Surrogate-model predictions

surrogate r2SCAN+rVV10 gives the CsCl-type HoHg(110)/orthorhombic GdAlO₃(001) interface (remark: this method failed a lab check: work of separation) a work of separation of 2.05 J/m². surrogate r2SCAN+rVV10 gives the trigonal TiSe₂(0001)/orthorhombic BaPd(010) interface a work of separation of 1.24 J/m². surrogate r2SCAN+rVV10 gives Li(110) in contact with TiSi-ended Mn5Si3-type Ti₅Si₃(101̄1) (remark: this method has passed no lab check, and failed one on pairs that react) a work of separation of 1.94 J/m². surrogate r2SCAN+rVV10 predicts that the hexagonal ScTe(101̄0)/fluorite ThO₂(111) interface (remark: this method failed a lab check: work of separation) has a work of separation of 0.58 J/m². surrogate r2SCAN+rVV10 gives the trigonal CaMg₂Sb₂(0001)/tetragonal LaCuOS(101) interface a work of separation of 0.89 J/m². surrogate r2SCAN+rVV10 predicts that the cubic Laves phase PrPt₂(110)/fluorite CaF₂(110) interface (remark: this method failed a lab check: work of separation) has a work of separation of 0.99 J/m². surrogate r2SCAN+rVV10 predicts that the orthorhombic GeAsSe(001)/pyroxene-type BiGaO₃(100) interface has a work of separation of 0.38 J/m². surrogate r2SCAN+rVV10 predicts that the α-MoGe₂(001)/cubic ZrIr₃(110) interface has a work of separation of 4.66 J/m². surrogate r2SCAN+rVV10 gives the tetragonal TaMoN(001)/orthorhombic AlGaN₂(010) [wurtzite (10-10)] interface (remark: this method failed a lab check: work of separation) a work of separation of 1.94 J/m². surrogate r2SCAN+rVV10 predicts that the bcc Ta(100)/cubic Sc₂O₃(100) interface (remark: this method failed a lab check: work of separation) has a work of separation of 1.54 J/m². surrogate r2SCAN+rVV10 gives Im-3m Mo(100) on P63/mmc Zr(10-11) a work of separation of 5.1 J/m². surrogate r2SCAN+rVV10 predicts that the L12 HfIr₃(100)/triclinic CaGe₂O₅(010) interface (remark: this method failed a lab check: work of separation) has a work of separation of 1.83 J/m². surrogate r2SCAN+rVV10 predicts that the rhombohedral NaTmS₂(101̄4)/cubic NaCl(100) interface has a work of separation of 0.75 J/m². surrogate r2SCAN+rVV10 predicts that the orthorhombic BaCeO₃(001)/tetragonal MgF₂(100) interface has a work of separation of 1.07 J/m². surrogate r2SCAN+rVV10 gives R-3c AlF3(10-11) on P-3m1 BaMg2Bi2(0001) a work of separation of 1.05 J/m². surrogate r2SCAN+rVV10 gives the tetragonal TiAl₃(101)/monoclinic TaTe₂(201̄) interface a work of separation of 1.25 J/m².